Estimates, from a fitted model

Each compound, then its ML-estimated energy gap [eV]
Ce<sub>0.9</sub>Pr<sub>0.1</sub>WClO<sub>4</sub>: 2.9
Cl<sub>6</sub>HgRb<sub>4</sub>: 4.3
Rb2HfCl6: 5.3
Ba<sub>1.724</sub>H<sub>2.347</sub>F<sub>0.1</sub>Cl (P-3m1, #164): 3.3
F<sub>2</sub>Ge<sub>4</sub>O<sub>9</sub>Pb<sub>2</sub>: 4.1
AsSbSe3: 1.3
HoInO<sub>3</sub>: 3.7
K2Li3Ru3S7O28: 2.1
SnPb0.94Eu0.06S2: 1.1
Ba<sub>5</sub>Mn<sub>2</sub>O<sub>19</sub>Se<sub>5</sub>: 3.7
Cd<sub>12</sub>Ge<sub>17</sub>B<sub>2.4</sub>Au<sub>5.6</sub>O<sub>58</sub>: 3.1
WSe<sub>1.96</sub>S<sub>0.02</sub>: 1.6
VAs4B3O16: 3.0
Rb<sub>9</sub>S<sub>2</sub>Sb<sub>3</sub>Se<sub>11</sub>Zr<sub>2</sub>: 1.7
Ge<sub>2</sub>K<sub>2</sub>O<sub>7</sub>Pb<sub>2</sub>: 3.8
CsO<sub>7</sub>S<sub>2</sub>Ta: 4.4
As<sub>4</sub>Ca<sub>3</sub>In<sub>2</sub> (Pnnm, #58): 1.0
Na<sub>0.7</sub>Ag<sub>0.3</sub>YbP<sub>2</sub>S<sub>6</sub>: 1.8
BaMn<sub>2</sub>O<sub>14</sub>P<sub>4</sub>: 2.5
Ag<sub>3</sub>As<sub>3</sub>Cs<sub>2</sub>Se<sub>7</sub>: 1.7
Ba<sub>3</sub>Ho<sub>2</sub>O<sub>16</sub>P<sub>4</sub>: 7.0
C<sub>4</sub>CrNO<sub>10</sub>: 3.3
Cu<sub>2</sub>ZnSn<sub>0.3</sub>Si<sub>0.7</sub>S<sub>4</sub> (I-4, #82): 2.4
Cu<sub>2</sub>O<sub>5</sub>S<sub>2</sub>Sr<sub>3</sub>V<sub>2</sub>: 1.4
EuS<sub>2</sub>Sr: 2.0
Li3PO3.2Zr0.8: 3.4
O<sub>4</sub>SiW<sub>2</sub>: 1.9
Y(HoSe2)3: 1.6
GeTe1.5Se0.5: 0.62
Li<sub>6</sub>Se<sub>4</sub>Zn (P6<sub>3</sub>mc, #186): 3.6
KBaTaSe4: 2.3
RbMo3Br3I4: 2.1